Surrogate-model predictions

ferroelectric orthorhombic HfO2, Lu on Hf's site next to N on O's site by ML-estimated HSE06 (remark: shallow levels aren't counted) → -1/-2 thermodynamic level (from VBM) 2.2 eV